MgHg2Cd2Te5 (P-3), single Mg ↔ Hg site swap, charge: 0; ML-r2SCAN meta-GGA; energy required to interchange two atoms on nearby lattice sites 0.0 eV
monolayer WSe2 on Mo(111); ML-r²SCAN+rVV10 with HSE06 band edges (remark: this method failed a lab check); electron Schottky barrier 0.7 eV
Cs2SrThS4 (P2/m); ML-r²SCAN+rVV10; effective hole mass 1.3 m_0
wurtz-stannite Cu2HgSiS4(010) on top of rock-salt LiI(111); ML-r²SCAN+rVV10 (remark: this method failed a lab check); work of separation 0.3 J m-2
Mo2Tc2C3 (0001) (P-6m2); ML-r2SCAN meta-GGA; surface energy 3.4 J m-2
MgInNpBr6 (P-31c); ML-HSE06 hybrid DFT; predicted bandgap energy 3.4 eV
single-layer MoSi2N4 contacted by CoSi2(111); ML-r²SCAN+rVV10; unrelaxed separation energy per unit area 0.3 J m-2
La3Rh5Si (P-62m); ML-GGA-PBEsol; shear elastic modulus 33 GPa
Mn3V3Pd16Rh12 (Amm2); ML-r2SCAN meta-GGA; plasma frequency 3.1 eV
SrNiSn4 (Cmcm); ML-r²SCAN+rVV10; predicted bandgap energy 0.0 eV
rhombohedral Sb2Te3(0001)/trigonal Se(10-10) heterojunction; ML-r²SCAN+rVV10 with HSE06 band edges; VBM of Sb2Te3 relative to Se 0.5 eV
orthorhombic Ir2Si(001)/tetragonal SnO2(100) stack; ML-r²SCAN+rVV10 with HSE06 band edges (remark: this method failed a lab check); electron Schottky barrier -0.2 eV
interface of SrTiO3 with CaHfO3 on a (001) SrTiO3 substrate; an ML model of a dielectric-dependent hybrid + spin-orbit coupling (remark: this method failed a lab check); VBM of SrTiO3 relative to CaHfO3 0.7 eV
AsTeHfS4 (101) (C2/c), from the bulk band edges; ML-HSE06 hybrid DFT; ionization potential 5.8 eV
Hg2BeTe3 (Cmc21), Gd_Hg defect; ML-HSE06 hybrid DFT (remark: further charges may be stable; 4f levels left out); charge-state transition level (+1/0) referenced to the VBM 1.2 eV
Rb2Ge2NpSe6 (Fdd2); ML-r²SCAN+rVV10; predicted bandgap energy 1.1 eV